Machine-learning estimates, not calculations

- 2H-MoS2, C on the S site next to a Sn atom occupying a Mo site: ML-estimated HSE06 binding energy (positive if they attract) (C_S(-1) + Sn_Mo(-1) → C_S–Sn_Mo(-2)) 0.43 eV
- 4H-SiC, one Na atom in an interstitial position directly beside a single H interstitial: ML-HSE06 (remark: shallow levels aren't counted) (+2/0) level measured from the valence band maximum 1.28 eV